Wherever a method is named below, the value is a machine-learned estimate of what it would give, not a calculation or measurement. Some random noise has been added.

If ML-estimated HSE06 is used for a Ti–W defect pair (Tiᵢ–W(Si)) in 4H-silicon carbide (P6₃mc), the resulting pair binding energy (neutral defects, positive means attraction) is 3.0 eV.
Density functional theory with ML-estimated HSE06 puts the binding energy (positive if they attract) (between neutral defects) for a nearest-neighbor Va_O–Coᵢ pair in fluorite CeO₂ at 1.50 eV.
Turning to a complex of a S-on-P substitution and a Be-on-Ga substitution (SP–BeGa) in GaP, the ML-estimated HSE06 binding energy of the complex for neutral defects (positive means attraction) amounts to about 2.4 eV.
The predicted complex binding energy (neutral pair from neutral constituents, > 0 is attractive) for the complex formed by Cl in an interstitial position and a S vacancy (Cl_i–V_S) in cubic ZnS, using ML-estimated HSE06, is 6.75 eV.
Method: ML-estimated HSE06; property: E_bind for neutral defects (positive = bound); structure: a Mo interstitial defect paired with a vanadium interstitial defect in cubic gallium monoarsenide; value: 1.48 eV.
